Mn2NiGeO6 (P1) by ML-r2SCAN+U and HSE06 => largest clamped film e31f 0.88 C/m²
Cs5UBr7Cl2 (C2) by ML-r2SCAN+rVV10 => electron mass (along c) 19.2 m_e